Estimated by a model fitted to DFT

surrogate HSE06 hybrid DFT predicts that a defect pair of a native Zn interstitial and a native Zn interstitial in zincite (ZnO) has a complex binding energy for Zn_i (q = +2) + Zn_i (q = +2) + 2 e⁻ → (Zn_i–Zn_i) (q = +2) (> 0 is attractive) of -0.53 eV.
ML-predicted HSE06 hybrid DFT gives a defect pair of interstitial N and a Mg substitutional in diamond (C) a complex binding energy for Mg_C (q = 0) + N_i (q = 0) → (Mg_C–N_i) (q = 0) (> 0 is attractive) of 4.26 eV.
surrogate HSE06 hybrid DFT predicts that a defect pair of interstitial Li and a Br substitutional on O in monoclinic HfO2 has a complex binding energy for Br_O (q = +1) + Li_i (q = +1) → (Br_O–Li_i) (q = +2) (> 0 is attractive) of -0.03 eV.
estimated HSE06 hybrid DFT predicts that a defect pair of an O vacancy and a Cu substitutional on Zr in monoclinic ZrO2 (#14) (remark: shallow levels aren't counted) has a (0/−1) level relative to the valence band maximum of 2.52 eV.
surrogate HSE06 hybrid DFT predicts that a defect pair of interstitial K and a Si vacancy in 3C-SiC (#216) (remark: shallow levels aren't counted) has a (0/−1) level relative to the valence band maximum of 1.82 eV.
ML-predicted HSE06 hybrid DFT gives Pd on Si's site next to Zn on Si's site in diamond cubic Si (Fd-3m) a complex binding energy for Pd_Si (q = 0) + Zn_Si (q = -1) → (Pd_Si–Zn_Si) (q = -1) (> 0 is attractive) of 1.36 eV.
ML-HSE06 hybrid DFT predicts that a defect pair of a Si antisite on the Hf site and a Sc substitutional on Si in HfSiO4 (#141) (remark: shallow levels aren't counted) has a (+1/0) level relative to the valence band maximum of 0.73 eV.
surrogate HSE06 hybrid DFT gives a defect pair of a P substitutional on Si and a Ba substitutional on Si in β-Si3N4 (remark: shallow levels aren't counted) a (+2/+1) level relative to the valence band maximum of 0.22 eV.